These calculated values have been blurred a little, so none is exact.

With exchange and correlation described by approximate HSE06 + SOC, the conduction-band offset (InAs0.6875Sb0.3125 minus In0.0625Ga0.9375Sb) for In0.0625Ga0.9375Sb/InAs0.6875Sb0.3125 on InAs0.6875Sb0.3125(001) (remark: a layer has next to no gap) is -0.59 eV.
Turning to the In0.125Al0.875As0.625P0.375–In0.375Ga0.625As0.4375P0.5625 heterointerface, coherently strained to (001)-oriented AlAs, the approximate HSE06 + SOC conduction-band offset (In0.375Ga0.625As0.4375P0.5625 minus In0.125Al0.875As0.625P0.375) amounts to 0.0 eV.
In the case of the KNb0.5Ta0.5O3–BiY0.5Al0.5O3 heterointerface, coherently strained to (001)-oriented SrTiO3 (remark: this method failed a lab check: barrier for electrons), the conduction-band offset (BiAl0.5Y0.5O3 minus KTa0.5Nb0.5O3) from approximate dielectric-dependent hybrid + SOC is 0.29 eV.
Result for the Ga0.0625Al0.9375P–GaAs heterointerface, coherently strained to (001)-oriented GaAs, approximate HSE06 + SOC level, conduction-band offset (GaAs minus Al0.9375Ga0.0625P): about 0.19 eV.
Density functional theory with approximate HSE06 + SOC puts the conduction-band offset (In0.3125Ga0.6875As0.375Sb0.625 minus GaSb) for GaSb/In0.3125Ga0.6875As0.375Sb0.625 on Al0.3125Ga0.6875Sb(001) at -0.30 eV.
